Estimates, from a fitted model

# ML-estimated thermal conductivity λ [W/(m K)]; ML-estimated volume per atom V₀ [Å³ per atom]; ML-estimated enthalpy of formation ΔH_f [eV/atom]
NbBiP6Ir2O22 2.56 13.29 -2.10
Y6RuBi2 1.45 27.7 -0.64
BrO2 3.15 16.92 0.04
La0.23Dy0.77CuSO 1.69 15.83 -2.27
GaGe2HO6 (space group P-1) 5.6 11.00 -1.90
BaAl4Te7 (space group Pc) 0.72 32.6 -0.89
Cd0.95Cr0.05O 5.2 13.09 -1.38
SbBrO 1.48 22.5 -1.13